Surrogate-model predictions (not simulated directly):

Task: estimate the ML model of a dielectric-dependent hybrid + SOC result for the β-Al₀.₅In₀.₅GaO₃/β-AlIn₀.₅Ga₀.₅O₃ heterojunction on β-Al₀.₅Ga₁.₅O₃(001) (remark: this method failed a lab check).
Answer: electron barrier from the first layer into the second 0.17 eV

Q: What does an ML model of a dielectric-dependent hybrid + SOC give for the Ba₀.₅Pb₀.₅HfO₃/bismuth indate heterojunction on LaAl₀.₂₅Sc₀.₇₅O₃(001) (remark: this method failed a lab check)?
A: The electron barrier from the first layer into the second is -0.21 eV.

Q: What does an ML model of a dielectric-dependent hybrid + SOC give for the La₀.₅Bi₀.₅ScO₃/barium titanate heterojunction on KTaO₃(001) (remark: this method failed a lab check)?
A: The electron barrier from the first layer into the second is -1.37 eV.

Task: estimate the ML model of a dielectric-dependent hybrid + SOC result for SrTi0.75Sn0.25O3/Ba0.5Sr0.5Zr0.75Sn0.25O3 on SrZr0.25Sn0.75O3(001) (remark: this method failed a lab check).
Answer: electron barrier from the first layer into the second 1.87 eV

Task: estimate the ML model of a dielectric-dependent hybrid + SOC result for the lead metastannate/bismuth indate heterojunction on CaHf₀.₇₅Ge₀.₂₅O₃(001) (remark: this method failed a lab check).
Answer: electron barrier from the first layer into the second 0.80 eV

Q: What does an ML model of a dielectric-dependent hybrid + SOC give for the β-(Al₀.₃₇₅Ga₀.₆₂₅)₂O₃/β-Al₀.₅In₀.₅GaO₃ heterojunction on β-Al₁.₂₅In₀.₂₅Ga₀.₅O₃(001) (remark: this method failed a lab check)?
A: The electron barrier from the first layer into the second is -0.74 eV.

Task: estimate the ML model of a dielectric-dependent hybrid + SOC result for the β-(Al₀.₂₅Ga₀.₇₅)₂O₃/β-Al₀.₅In₀.₂₅Ga₁.₂₅O₃ heterojunction on β-Al₁.₅In₀.₂₅Ga₀.₂₅O₃(001) (remark: this method failed a lab check).
Answer: electron barrier from the first layer into the second -0.24 eV

Q: What does an ML model of a dielectric-dependent hybrid + SOC give for the K₀.₅Ag₀.₅NbO₃/SrTi₀.₇₅Ge₀.₂₅O₃ heterojunction on NdGaO₃(001) (remark: this method failed a lab check)?
A: The electron barrier from the first layer into the second is 0.74 eV.

Q: What does an ML model of a dielectric-dependent hybrid + SOC give for the β-(In₀.₁₂₅Ga₀.₈₇₅)₂O₃/β-Al₁.₂₅In₀.₅Ga₀.₂₅O₃ heterojunction on β-In₀.₂₅Ga₁.₇₅O₃(010) (remark: this method failed a lab check)?
A: The electron barrier from the first layer into the second is 0.65 eV.

Task: estimate the ML model of a dielectric-dependent hybrid + SOC result for the BaHf₀.₅Sn₀.₅O₃/SrHf₀.₂₅Sn₀.₇₅O₃ heterojunction on PbSnO₃(001) (remark: this method failed a lab check).
Answer: electron barrier from the first layer into the second -1.56 eV

Q: What does an ML model of a dielectric-dependent hybrid + SOC give for β-Al1.25Ga0.75O3/β-Ga2O3 on β-Al1.25In0.5Ga0.25O3(−201) (remark: this method failed a lab check)?
A: The electron barrier from the first layer into the second is -1.01 eV.

Q: What does an ML model of a dielectric-dependent hybrid + SOC give for the potassium niobate/BaZr₀.₅Ti₀.₅O₃ heterojunction on SrTiO₃(001) (remark: this method failed a lab check)?
A: The electron barrier from the first layer into the second is 1.20 eV.

Task: estimate the ML model of a dielectric-dependent hybrid + SOC result for the β-Ga₂O₃/β-(Al₀.₇₅Ga₀.₂₅)₂O₃ heterojunction on β-AlGaO₃(001) (remark: this method failed a lab check).
Answer: electron barrier from the first layer into the second 1.40 eV

Q: What does an ML model of a dielectric-dependent hybrid + SOC give for Ca0.5Pb0.5TiO3/LaAl0.5Sc0.5O3 on Ba0.5Pb0.5TiO3(001) (remark: this method failed a lab check)?
A: The electron barrier from the first layer into the second is 2.66 eV.

Task: estimate the ML model of a dielectric-dependent hybrid + SOC result for the lead hafnate/potassium tantalate heterojunction on Ba₀.₅Sr₀.₅ZrO₃(001) (remark: this method failed a lab check).
Answer: electron barrier from the first layer into the second -0.45 eV

Q: What does an ML model of a dielectric-dependent hybrid + SOC give for β-In0.25Ga1.75O3/β-Al1.5Ga0.5O3 on β-Ga2O3(−201) (remark: this method failed a lab check)?
A: The electron barrier from the first layer into the second is 1.24 eV.

Task: estimate the ML model of a dielectric-dependent hybrid + SOC result for the lead titanate/silver niobate heterojunction on K₀.₅Ag₀.₅TaO₃(001) (remark: this method failed a lab check).
Answer: electron barrier from the first layer into the second -0.46 eV

Task: estimate the ML model of a dielectric-dependent hybrid + SOC result for PbTiO3/Sr0.5Pb0.5SnO3 on CaSnO3(001) (remark: this method failed a lab check).
Answer: electron barrier from the first layer into the second 0.45 eV

Q: What does an ML model of a dielectric-dependent hybrid + SOC give for the lead zirconate/Sr₀.₅Pb₀.₅SnO₃ heterojunction on Ba₀.₅Pb₀.₅ZrO₃(001) (remark: this method failed a lab check)?
A: The electron barrier from the first layer into the second is -0.85 eV.

Q: What does an ML model of a dielectric-dependent hybrid + SOC give for the silver tantalate/Ba₀.₅Sr₀.₅TiO₃ heterojunction on PbHf₀.₅Ge₀.₅O₃(001) (remark: this method failed a lab check)?
A: The electron barrier from the first layer into the second is -0.30 eV.

Task: estimate the ML model of a dielectric-dependent hybrid + SOC result for the potassium tantalate/YIn₀.₇₅Lu₀.₂₅O₃ heterojunction on GdScO₃(001) (remark: this method failed a lab check).
Answer: electron barrier from the first layer into the second 1.74 eV

Q: What does an ML model of a dielectric-dependent hybrid + SOC give for β-Al0.75Ga1.25O3/β-Al1.25Ga0.75O3 on β-Al0.75In0.25GaO3(010) (remark: this method failed a lab check)?
A: The electron barrier from the first layer into the second is 0.52 eV.

Q: What does an ML model of a dielectric-dependent hybrid + SOC give for the SrZr₀.₅Hf₀.₅O₃/strontium zirconate heterojunction on BaZr₀.₇₅Sn₀.₂₅O₃(001) (remark: this method failed a lab check)?
A: The electron barrier from the first layer into the second is -0.22 eV.

Q: What does an ML model of a dielectric-dependent hybrid + SOC give for the silver niobate/La₀.₅Y₀.₅Al₀.₂₅Lu₀.₇₅O₃ heterojunction on SrTiO₃(001) (remark: this method failed a lab check)?
A: The electron barrier from the first layer into the second is 3.90 eV.